Approximate values: calculated results with some random noise added.

For Rh(110)/SnSe monolayer (remark: the sheet didn't stay whole), the work per unit area to rigidly separate the interface expected from approximate r2SCAN+rVV10 is 4.5 J m-2.
The approximate r2SCAN meta-GGA functional places the unrelaxed W$_{ad}$ for Al$_{2}$O$_{3}$ covered by crystalline Ta$_{3}$Pb, with 7 interfacial O atoms per nm² (remark: a learned potential made the glass) at 1.4 J m-2.
Evaluating the unrelaxed W$_{ad}$ for HfO$_{2}$ covered by Zr$_{3}$Mo (remark: a learned potential made the glass) with approximate r2SCAN meta-GGA gives about 3.37 J m-2.
The approximate r2SCAN meta-GGA functional places the unrelaxed W$_{ad}$ for Mg3Fe on amorphous HfSiO4 (remark: a learned potential made the glass) at about 1.11 J m-2.
The unrelaxed W$_{ad}$ for Al$_{2}$O$_{3}$ covered by In (remark: a learned potential made the glass), according to approximate r2SCAN meta-GGA, is about 1.11 J m-2.
Going by approximate r2SCAN meta-GGA, the unrelaxed W$_{ad}$ for ZrO$_{2}$ covered by crystalline Re$_{3}$Zr, with 4.5 interfacial O atoms per nm² (remark: a learned potential made the glass) should be about 4.00 J m-2.
According to approximate r2SCAN meta-GGA, the unrelaxed W$_{ad}$ for HfSiO$_{4}$ covered by AgOs (remark: a learned potential made the glass) equals 0.1 J m-2.
Within approximate r2SCAN+rVV10, the work per unit area to rigidly separate the interface for monolayer PtTe2 on HfSiS comes to 0.0 J m-2.
